Approximate values: calculated results with some random noise added.

At the approximate DFT (r2SCAN) level, the Q_d for Va_W-mediated Ta_W diffusion in W is about 5.1 eV.
Q: What is the approximate DFT (r2SCAN) Q_d for Pd migration by the vacancy mechanism in Co (P63/mmc, hcp, on Co's site, paired with a vacancy of Co)? A: 2.1 eV.
Within approximate DFT (r2SCAN), the Q_d for Va_Mo-mediated Ge_Mo diffusion in Mo comes to 4.1 eV.
Applied to Va_Ir-mediated Ru_Ir diffusion in Ir, approximate DFT (r2SCAN) gives the Q_d as 4.60 eV.
